Compound	Symmetry	Method	Electron effective mass along the c axis [mₑ]
Ag3 As3 In4 La2 Te6	R32	ML-r2SCAN+rVV10	0.240
Ag1 Br4 Ge1 Na1	Imma	ML-r2SCAN+rVV10	0.72
Ag1 Ga5 Te8	P-42m	ML-r2SCAN+rVV10	0.32
Rb2CeScS4	P-3m1	ML-r2SCAN+rVV10	0.89
As1 Ba2 Bi8 O18 Tb1	P-1	ML-r2SCAN	0.86
Ca6 O14 P2 Ra3	P2<sub>1</sub>/c	ML-r2SCAN	0.51
I1 Ni1 O6 Sc1	P-31c	ML-r2SCAN	0.83
Ag1 Br4 Li1 Mn1	Imma	ML-r2SCAN+rVV10	0.40
Ba2 Ca1 P2	Ibam	ML-r2SCAN+rVV10	0.32
Hf1 Mo1 O6 Pb1	P4<sub>2</sub>nm	ML-r2SCAN	4.8
ordered In<sub>0.5</sub>Al<sub>0.5</sub>Br<sub>2</sub>	Pnma	ML-r2SCAN+rVV10	1.71
F6 Mg1 Pt1	R-3	ML-r2SCAN	3.9
Ca1 Ce2 F4 Te2	I4/mmm	ML-r2SCAN	4.9
Ba4 S8 Sb1 Tl1	F222	ML-r2SCAN	0.71
F7 In2 Na1	Pmmn	ML-r2SCAN	0.52
Mn1 N6 Sr1 Te1	P312	ML-r2SCAN	5.5
Ba8 Hf1 O24 Ti6 Zr1	I4mm	ML-r2SCAN	3.7
Bi3 Br2 Na1 O4	Amm2	ML-r2SCAN	1.57
Co1 F6 K3	Immm	ML-r2SCAN+U	34
As2 Ba1 Th1	R-3m	ML-r2SCAN+rVV10	0.31
Ba1 Ca3 N2 O5 Si3	P4/mmm	ML-r2SCAN	1.40
As2 Ge1 Mn1	Pna2<sub>1</sub>	ML-r2SCAN	0.64
As2 In1 O8 Sc1	I-4m2	ML-r2SCAN	0.41
LaY2Br3Cl6	P-6	ML-r2SCAN+rVV10	8.6
Fe3 H40 La4 Li3 Mg8	Pna2<sub>1</sub>	ML-r2SCAN	6.4
Na5 Ni1 O4	Pbca	ML-r2SCAN+U	26.6
Be1 Ca1 N4 Zr2	Pmn2<sub>1</sub>	ML-r2SCAN	0.80
Ba2 Cu1 La4 O10 Pd1	Cmmm	ML-r2SCAN	10.5
Cl6 Hf1 K1 Li1	P-31c	ML-r2SCAN+rVV10	18.4
C4 Cl2 O4 Os1	C2/c	ML-r2SCAN+rVV10	4.4
Hf1 P2 S8 Sr1	P4<sub>2</sub>/mbc	ML-r2SCAN+rVV10	1.35
Cu1 I1 Mn2 P2	Ibam	ML-r2SCAN	1.10